Machine-learning estimates for possibly hypothetical materials (not first-principles results)

Compound, Theory, Remark, Result
ZnS0.6875Te0.3125–Hg0.125Mg0.875S heterointerface on a (001) GaAs substrate, ML-HSE06+SOC, this method failed a lab check, valence band offset ΔEv (positive if lower in Hg0.125Mg0.875S) 1.58 eV
In0.375Al0.25Ga0.375As0.1875Sb0.8125–GaSb heterointerface on a (001) ZnTe substrate, ML-HSE06+SOC, this method failed a lab check, valence band offset ΔEv (positive if lower in GaSb) -0.13 eV
In0.75Al0.1875Ga0.0625As0.75Sb0.25/In0.875Ga0.125As0.1875P0.8125 on GaSb(001), ML-HSE06+SOC, this method failed a lab check, valence band offset ΔEv (positive if lower in In0.875Ga0.125As0.1875P0.8125) 0.26 eV
In0.125Ga0.875Sb–In0.0625Al0.9375P0.125Sb0.875 heterointerface on a (001) GaSb substrate, ML-HSE06+SOC, this method failed a lab check, valence band offset ΔEv (positive if lower in In0.0625Al0.9375P0.125Sb0.875) 0.53 eV
GaAs0.6875P0.3125–Zn0.0625Cd0.3125Mg0.625Se heterointerface on a (001) InAs0.5P0.5 substrate, ML-HSE06+SOC, this method failed a lab check, valence band offset ΔEv (positive if lower in Zn0.0625Cd0.3125Mg0.625Se) 1.48 eV
In0.125Ga0.875P/GaAs0.625P0.375 on AlAs0.8125P0.1875(001), ML-HSE06+SOC, this method failed a lab check, valence band offset ΔEv (positive if lower in GaAs0.625P0.375) -0.22 eV
AlAs0.25P0.75–AlAs heterointerface on a (001) In0.25Al0.75As substrate, ML-HSE06+SOC, this method failed a lab check, valence band offset ΔEv (positive if lower in AlAs) -0.18 eV
Hg0.6875Zn0.3125Se0.0625Te0.9375/MgSe0.125Te0.875 on CdTe(110), ML-HSE06+SOC, this method failed a lab check, valence band offset ΔEv (positive if lower in MgSe0.125Te0.875) 1.02 eV
InP–In0.4375Al0.5625As0.75P0.25 heterointerface on a (110) InP substrate, ML-HSE06+SOC, this method failed a lab check, valence band offset ΔEv (positive if lower in In0.4375Al0.5625As0.75P0.25) -0.12 eV
In0.9375Ga0.0625As–GaAs0.875P0.125 heterointerface on a (001) InP substrate, ML-HSE06+SOC, this method failed a lab check, valence band offset ΔEv (positive if lower in GaAs0.875P0.125) -0.01 eV
InAs/Al0.75Ga0.25As0.25Sb0.75 on GaSb(110), ML-HSE06+SOC, this method failed a lab check, valence band offset ΔEv (positive if lower in Al0.75Ga0.25As0.25Sb0.75) -0.23 eV
Al0.8125Ga0.1875As0.1875Sb0.8125/CdS0.75Te0.25 on GaSb(001), ML-HSE06+SOC, this method failed a lab check, valence band offset ΔEv (positive if lower in CdS0.75Te0.25) 1.00 eV
GaAs0.1875Sb0.8125–In0.0625Al0.9375Sb heterointerface on a (001) GaSb substrate, ML-HSE06+SOC, this method failed a lab check, valence band offset ΔEv (positive if lower in In0.0625Al0.9375Sb) 0.35 eV
In0.125Ga0.875P–GaP heterointerface on a (001) Al0.1875Ga0.8125As substrate, ML-HSE06+SOC, this method failed a lab check, valence band offset ΔEv (positive if lower in GaP) -0.05 eV
In0.9375Ga0.0625As/Hg0.4375Zn0.1875Mg0.375Se on InAs0.875P0.125(001), ML-HSE06+SOC, this method failed a lab check, valence band offset ΔEv (positive if lower in Hg0.4375Zn0.1875Mg0.375Se) 0.68 eV
MgSe–GaP0.375Sb0.625 heterointerface on a (001) InP substrate, ML-HSE06+SOC, this method failed a lab check, valence band offset ΔEv (positive if lower in GaP0.375Sb0.625) -2.18 eV
GaSb–GaAs0.25Sb0.75 heterointerface on a (001) InP substrate, ML-HSE06+SOC, this method failed a lab check, valence band offset ΔEv (positive if lower in GaAs0.25Sb0.75) 0.21 eV
GaP0.1875Sb0.8125–Zn0.4375Mg0.5625Se heterointerface on a (001) GaSb substrate, ML-HSE06+SOC, this method failed a lab check, valence band offset ΔEv (positive if lower in Zn0.4375Mg0.5625Se) 1.75 eV
InP–CdS0.5Se0.5 heterointerface on a (110) GaSb substrate, ML-HSE06+SOC, this method failed a lab check, valence band offset ΔEv (positive if lower in CdS0.5Se0.5) 0.68 eV
In0.5625Al0.4375As0.25P0.75–In0.4375Al0.4375Ga0.125As0.0625P0.9375 heterointerface on a (110) InP substrate, ML-HSE06+SOC, this method failed a lab check, valence band offset ΔEv (positive if lower in In0.4375Al0.4375Ga0.125As0.0625P0.9375) 0.01 eV
Cd0.625Mg0.375S/Zn0.8125Cd0.0625Mg0.125Se on Zn0.8125Cd0.1875Se0.5625Te0.4375(001), ML-HSE06+SOC, this method failed a lab check, valence band offset ΔEv (positive if lower in Zn0.8125Cd0.0625Mg0.125Se) -0.81 eV
Zn0.1875Cd0.8125Se–Cd0.6875Mg0.3125Se heterointerface on a (001) GaSb substrate, ML-HSE06+SOC, this method failed a lab check, valence band offset ΔEv (positive if lower in Cd0.6875Mg0.3125Se) 0.23 eV
CdS0.375Se0.5625Te0.0625–In0.5625Ga0.4375P heterointerface on a (001) InP substrate, ML-HSE06+SOC, this method failed a lab check, valence band offset ΔEv (positive if lower in In0.5625Ga0.4375P) -0.42 eV
In0.25Ga0.75As0.25Sb0.75–In0.25Al0.75As0.3125Sb0.6875 heterointerface on a (001) InP substrate, ML-HSE06+SOC, this method failed a lab check, valence band offset ΔEv (positive if lower in In0.25Al0.75As0.3125Sb0.6875) 0.38 eV